Predictions of a model fitted to DFT for real and hypothetical materials (not calculations)

- Na2PdSe2 (Cmc21): ML-r²SCAN static dielectric constant 12.2
- monoclinic KBiSe₂ (C2/c): ML-r2SCAN and r2SCAN+rVV10 static dielectric constant 22.6
- hexagonal Lu₂AgCuO₄ (P6̄m2): ML-r2SCAN+U and HSE06 static dielectric constant 9.7
- trigonal ScCrTeO₆ (P321): ML-r²SCAN static dielectric constant 13.2